Estimates, from a fitted model

# ML-estimated specific electrical resistance [μΩ cm]; ML-estimated isotropic shear modulus [gigapascals]
Dy3Au4P4 (I-43m) | 89, 41
HoPt2Sn | 38.6, 50
ZrFe2CAs | 188, 80
KIn4 (I4/mmm) | 25.2, 12
NaNiSb | 58, 20
CdBi2 | 98, 12
RbEu(FeP)4 | 120, 48
Sc4CuNi2Te | 62, 38
TiV2 | 72, 32
NaGaSn | 262, 17
SrNiGe3 | 27.9, 41
V5Dy9O5 | 137, 45
Re2AuZn2P3 | 95, 68
GdAlSi0.6Ge0.4 | 81, 57
HoCo2CO2 | 144, 71
P2TiRu2 | 99, 100
Tm(FeSi)2 | 94, 73
Ta3Rh | 45.9, 110
ErTi2 (P63/mmc) | 94, 33
V4O3 | 116, 100
As3Au8 | 41.3, 20
Tm(MnPt)2 | 45.9, 53
Ba2W3O9 | 34.4, 80
Ti5.108Ge2.1217Pd0.0433Al0.727 | 106, 75
KIn9Pt2 | 28.8, 23
Sn2Cr3C | 98, 58
Y2GePt2 (P42/mnm) | 60, 43
Nb0.9Ta0.1Ge2 (P6222) | 73, 120
Co10SnGe3 | 79, 69
Zr4Mn2O | 160, 59
Ca5MnSn3 | 165, 27
Mo5Au6 | 22.3, 80